Approximate values from a learned model for materials that may not exist

β-AlGaO3–β-(AlxGa1−x)2O3 (x = 0.75) heterointerface, coherently strained to (010)-oriented β-Al0.25In0.25Ga1.5O3; an ML model of a dielectric-dependent hybrid with spin–orbit coupling (remark: this method failed a lab check); conduction band discontinuity ΔEc (positive if higher in β-Al1.5Ga0.5O3) 0.37 eV
β-(InxGa1−x)2O3 (x = 0.125)–β-AlInxGa1−xO3 (x = 0.5) heterointerface, coherently strained to (010)-oriented β-Al0.25In0.25Ga1.5O3; an ML model of a dielectric-dependent hybrid with spin–orbit coupling (remark: this method failed a lab check); conduction band discontinuity ΔEc (positive if higher in β-AlIn0.5Ga0.5O3) 0.29 eV
Ba0.5Pb0.5Hf0.75Sn0.25O3–SrxCa1−xZrO3 (x = 0.5) heterointerface, coherently strained to (001)-oriented BaZr0.75Ti0.25O3; an ML model of a dielectric-dependent hybrid with spin–orbit coupling (remark: this method failed a lab check); conduction band discontinuity ΔEc (positive if higher in Sr0.5Ca0.5ZrO3) 0.86 eV
SrHfO3–SrxPb1−xSnO3 (x = 0.5) heterointerface, coherently strained to (001)-oriented SrSnO3; an ML model of a dielectric-dependent hybrid with spin–orbit coupling (remark: this method failed a lab check); conduction band discontinuity ΔEc (positive if higher in Sr0.5Pb0.5SnO3) -2.22 eV
LaAl0.25Sc0.75O3/NaTa0.75Nb0.25O3 on SrTiO3(001); an ML model of a dielectric-dependent hybrid with spin–orbit coupling (remark: this method failed a lab check); conduction band discontinuity ΔEc (positive if higher in NaTa0.75Nb0.25O3) -2.54 eV
β-ScLuO3–β-(AlxGa1−x)2O3 (x = 0.625) heterointerface, coherently strained to (−201)-oriented β-Sc0.5In1.5Te3; an ML model of a dielectric-dependent hybrid with spin–orbit coupling (remark: this method failed a lab check); conduction band discontinuity ΔEc (positive if higher in β-Al1.25Ga0.75O3) -1.06 eV
β-AlInxGa1−xO3 (x = 0.25)–β-Al1.5In0.25Ga0.25O3 heterointerface, coherently strained to (001)-oriented β-Al0.5Ga1.5O3; an ML model of a dielectric-dependent hybrid with spin–orbit coupling (remark: this method failed a lab check); conduction band discontinuity ΔEc (positive if higher in β-Al1.5In0.25Ga0.25O3) 0.35 eV
SrxPb1−xTiO3 (x = 0.5)–NaTaO3 heterointerface, coherently strained to (001)-oriented NaTaO3; an ML model of a dielectric-dependent hybrid with spin–orbit coupling (remark: this method failed a lab check); conduction band discontinuity ΔEc (positive if higher in NaTaO3) 0.43 eV
La0.5Y0.5Al0.25Ga0.75O3/KTa0.75Nb0.25O3 on SrTiO3(001); an ML model of a dielectric-dependent hybrid with spin–orbit coupling (remark: this method failed a lab check); conduction band discontinuity ΔEc (positive if higher in KTa0.75Nb0.25O3) -2.74 eV
β-AlxIn1−xGaO3 (x = 0.5)–β-(InxGa1−x)2O3 (x = 0.125) heterointerface, coherently strained to (010)-oriented β-Al0.5In0.25Ga1.25O3; an ML model of a dielectric-dependent hybrid with spin–orbit coupling (remark: this method failed a lab check); conduction band discontinuity ΔEc (positive if higher in β-In0.25Ga1.75O3) -0.13 eV
LaAl0.5Sc0.5O3/BiAl0.25Sc0.75O3 on NaNbO3(001); an ML model of a dielectric-dependent hybrid with spin–orbit coupling (remark: this method failed a lab check); conduction band discontinuity ΔEc (positive if higher in BiAl0.25Sc0.75O3) -1.98 eV
YScO3/LaAl0.5Sc0.5O3 on SrHfO3(001); an ML model of a dielectric-dependent hybrid with spin–orbit coupling (remark: this method failed a lab check); conduction band discontinuity ΔEc (positive if higher in LaAl0.5Sc0.5O3) -0.19 eV